# Machine-learning estimates for known or invented materials (not calculations)

crystal & space group & case & functional & remark & result \\
\hline
ordered Bi$_2$Se$_{1.5}$S$_{1.5}$ & Pmc2$_1$, #26 & point defect F$_{Se}$, in the growth that favours it most & ML-r2SCAN+rVV10 with HSE06 band edges & further charges may be stable & formation energy for E$_F$ in the middle of the band gap 0.18 eV \\
beta-NaFeO2-type CdGeN$_2$ & - & point defect Mn$_{Ge}$ & an ML model of the study of a defect (r2SCAN, against HSE06's band edges) & further charges may be stable & defect formation energy E$_f$ (E$_F$ at midgap, most favorable chemical potentials) 1.09 eV \\
ordered In$_{0.25}$Al$_{0.75}$P & P$\bar{4}$3m, #215 & point defect V$_{P}$, in the growth that favours it most & ML-r2SCAN with HSE06 band edges & further charges may be stable & formation energy for E$_F$ in the middle of the band gap 2.94 eV \\
CdCuGeLiSe$_4$ & I$\bar{4}$, #82 & point defect Cd$_{Li}$, in the growth that favours it most & ML-r2SCAN+rVV10 with HSE06 band edges & further charges may be stable & formation energy for E$_F$ in the middle of the band gap 0.16 eV \\
LaY2AlO6 & Cmc21 & Bi on Y's site, in the growth that favours it most & ML-r2SCAN with HSE06 band edges & further charges may be stable & formation energy for E$_F$ in the middle of the band gap 0.63 eV \\
IIrSe & P2$_1$3, #198 & point defect V$_{Se}$, in the growth that favours it most & ML-r2SCAN with HSE06 band edges & further charges may be stable & formation energy for E$_F$ in the middle of the band gap 2.51 eV \\
Au$_2$O$_{10}$Te$_3$ & Cmc2$_1$, #36 & point defect Ta$_{Te}$ & an ML model of the study of a defect (r2SCAN+rVV10, against HSE06's band edges, with one trapped carrier's self-interaction removed) & further charges may be stable & defect formation energy E$_f$ (E$_F$ at midgap, most favorable chemical potentials) 1.39 eV \\
AsO2 & Pnma & interstitial H, in the growth that favours it most & ML-r2SCAN+rVV10 with HSE06 band edges & further charges may be stable & formation energy for E$_F$ in the middle of the band gap 1.12 eV \\